Machine-learning estimates, not calculations

We ran ML-estimated HSE06 on a complex of Si at a site normally held by Hf and the Be-on-Hf substitution at nearest-neighbour separation in baddeleyite-type HfO2 (remark: shallow levels aren't counted) and found that its +1/0 thermodynamic level (from VBM) is 0.76 eV.